Estimated by a model fitted to DFT

ML-predicted HSE06 run on zinc-blende GaAs, Cd_Ga-Hf_Ga pair finished: energy lowering upon pairing, Cd_Ga(-1) + Hf_Ga(+1) → Cd_Ga–Hf_Ga(0) = 0.32 eV
ML-HSE06 run on monoclinic Ga2O3, nearest-neighbour configuration of substitutional Mg on the Ga site and one Si atom in place of a host O atom finished: binding energy (positive if they attract) (Mg_Ga(0) + Si_O(+5) → Mg_Ga–Si_O(+5)) = 3.52 eV
ML-HSE run on wurtzite BeO, complex formed by a vanadium interstitial and Be-site Y (remark: shallow levels aren't counted) finished: (0/-1) thermodynamic transition level above the valence band edge = 8.07 eV
ML-estimated HSE06 run on wurtzite GaN [P63mc], nearest-neighbour pair of substitutional Be on the Ga site and the Ga_i defect finished: energy lowering upon pairing, Be_Ga(-1) + Ga_i(+1) → Be_Ga–Ga_i(0) = 2.3 eV
estimated HSE06 run on θ-Al2O3, boron on the aluminum site paired with a vacant oxygen site finished: energy gain upon B_Al(0) + v_O(+2) → B_Al–v_O(+2) = 1.34 eV
ML-predicted r2SCAN run on hcp Co, Si_Co with a neighbouring V_Co finished: energy barrier for diffusion (excluding formation) = 0.81 eV
surrogate HSE06 run on polar orthorhombic HfO2 [Pca21], Mg_Hf-Cr_i pair (remark: shallow levels aren't counted) finished: -2/-3 charge-state transition energy above the VBM = 5.42 eV
ML-estimated HSE06 run on monoclinic ZrO2, nearest-neighbour pair of Li occupying one Zr site and one In atom in place of a host Zr atom finished: binding energy of the pair in charge state 0 = 0.86 eV
ML-estimated HSE06 run on 4H-SiC [P63mc], complex of Mg at a Si site and Se at a C site finished: defect-pair binding energy for Mg_Si(0) + Se_C(+2) → Mg_Si–Se_C(+2) = 1.23 eV
ML-estimated HSE06 run on wurtzite ZnO, Sn_Zn substitutional defect and Nb at a site normally held by Zn side by side (remark: shallow levels aren't counted) finished: +5/+4 ionization level above the VBM = 0.93 eV
ML-estimated r2SCAN run on Si, 0 state of interstitial Bi atoms, diamond-cubic finished: migration barrier = 1.18 eV
ML-estimated HSE06 run on germanium, first-neighbour pair formed by an interstitial Li atom and Mn at an interstitial site finished: binding energy evaluated at the conduction band's bottom = 0.38 eV
ML-HSE06 run on ceria (CeO2), C on Ce's site next to interstitial Ni (remark: shallow levels aren't counted) finished: position of the +5/+4 level above the VBM = 0.27 eV
estimated HSE06 run on cubic Sc2O3 [Ia-3], complex of carbon at a scandium site and a nitrogen atom occupying an oxygen site (remark: shallow levels aren't counted) finished: position of the +3/+2 level above the VBM = 1.89 eV
ML-HSE06 run on cubic ZnS, vacancy left by a missing S atom in the first coordination shell of a single Be interstitial (remark: shallow levels aren't counted) finished: thermodynamic charge transition level (+4/+2) from the valence band = 0.35 eV
ML-HSE06 run on ZrSiO4 [I41/amd], Be on Si's site next to Ni on Zr's site finished: binding energy (Fermi level at mid-gap) = -1.2 eV
ML-estimated HSE06 run on zinc-blende CdTe, F_int in charge state +1 finished: migration barrier = 1.16 eV
surrogate HSE06 run on β-Si3N4, one Ba atom in place of a host Si atom and a vacancy left by a missing Si atom side by side finished: binding energy of the complex formed via Ba_Si(-2) + v_Si(-4) → Ba_Si–v_Si(-6) = -1.35 eV
estimated r2SCAN run on rutile TiO2, As atom at an interstitial site carrying total charge +3 finished: rate-limiting migration barrier = 1.2 eV
surrogate HSE06 run on bulk 2H-MoS2, Si on the Mo sublattice adjacent to substitutional Si on the Mo site finished: energy gain upon Si_Mo(-1) + Si_Mo(0) → Si_Mo–Si_Mo(-1) = 0.5 eV
estimated HSE06 run on hexagonal La2O3, nearest-neighbor pair of a cobalt interstitial and copper in place of one lanthanum atom finished: pair binding energy at total charge 0 = 1.59 eV
ML-estimated HSE06 run on diamond (C), nearest-neighbour pair of one Cu atom in an interstitial position and one N atom in place of a host C atom finished: association energy for N_C(+1) + Cu_i(+1) → N_C–Cu_i(+2) = -1.05 eV
ML-estimated HSE06 run on wurtzite AlN, substitutional Fe on the Al sublattice paired with a missing N atom finished: binding energy when E_F lies at the valence band's top = -0.09 eV
ML-estimated HSE06 run on zinc-blende InP, nearest-neighbour pair of the In vacancy and one Y atom in place of a host In atom (remark: shallow levels aren't counted) finished: thermodynamic -2/-3 level above the valence band = 1.01 eV
ML-predicted HSE06 run on cubic BN, vacant N site beside La in place of one B atom finished: equilibrium binding energy at the conduction band's bottom = 4.66 eV
ML-HSE06 run on HfZrO4 [Pc], Fe on the Zr sublattice next to Li on the Zr sublattice, an ordered alloy finished: Fermi-level-dependent binding energy at the host's own trapped hole's level = 0.37 eV
ML-predicted HSE06 run on bixbyite In2O3 [Ia-3], single Te atom replacing O immediately neighbouring Sb substituting for In finished: energy gain upon Sb_In(+2) + Te_O(+6) → Sb_In–Te_O(+8) = -2.86 eV
ML-estimated HSE06 run on alpha-quartz SiO2 [P3221], nearest-neighbour configuration of the Ba_Si substitutional defect and an interstitial H atom finished: stabilization energy of the pair in Ba_Si(-2) + H_i(+1) → Ba_Si–H_i(-1) = 3.94 eV
ML-estimated HSE06 run on InGaZnO4 [P2/m], nearest-neighbour configuration of Be occupying one In site and the Si-on-In substitution, an ordered alloy (remark: shallow levels aren't counted) finished: thermodynamic charge transition level (+2/+1) from the valence band = 0.28 eV
estimated HSE06 run on YOF [R-3m], 0 state of Ru atom at an interstitial site, rhombohedral finished: migration barrier = 1.56 eV
ML-predicted HSE06 run on hafnon, HfSiO4, substitutional C on the Si site paired with one B atom in place of a host Hf atom at nearest-neighbour distance finished: charge-conserving binding energy for B_Hf(-1) + C_Si(-2) → B_Hf–C_Si(-3) = 0.48 eV
surrogate HSE06 run on rutile SnO2, Ga on Sn's site next to interstitial Co (remark: shallow levels aren't counted) finished: thermodynamic charge transition level (+2/+1) from the valence band = 0.96 eV